film of trigonal MgCl2(0001) on cubic Al(100) / ML-r2SCAN+rVV10 (remark: this method failed a lab check) / work of separation (WoS): 0.2 J m-2
GaPd9Cu2 (P4/mmm) / ML-r²SCAN / plasma energy: 5.0 eV
Er2ZrO4Se (P4mm) / ML-r²SCAN / E_f: -3.5 eV/atom
C22H18CdN8O8 (R3) / ML-r2SCAN+rVV10 / rigidity modulus: 6 GPa
Be4HgTe5 (R3m), (11-23) surface / ML-r²SCAN / surface energy per unit area: 0.4 J m-2
Ge20H31N8O11P3Zn2 (P1) / ML-r2SCAN+rVV10 / effective mass (holes): 4 m₀
CuZn(110) on YOF(0001) / ML-r2SCAN+rVV10 with HSE06 band edges / Schottky barrier height for electrons: 3.2 eV
Rb2Au2P2S6 (C2/m), (100) surface / ML-r2SCAN+rVV10 / surface energy per unit area: 0.2 J m-2